Estimates, from a fitted model

Columns: ML-estimated band gap [eV]; ML-estimated formation enthalpy [eV/atom]; ML-estimated Hill shear modulus [GPa]; ML-estimated bulk modulus [GPa]
TlCuS4 (No. 11), 1.43, -0.19, 14.7, 30
K2Si2TiRuO9, 2.25, -2.64, 37.3, 72
Ga5Si(MgS3)4, 3.41, -1.24, 26.4, 51
Bi0.99Ta0.01F3, 4.15, -2.36, 28.9, 47
Sc0.85Lu0.15SI, 2.47, -1.87, 16.3, 25
Sn3C4H4O4Br4, 3.44, -0.70, 8.6, 15
CsRbLa2Se4 (No. 63), 3.06, -2.01, 17.8, 32
Rb2CuW2O8, 2.55, -2.10, 26.5, 53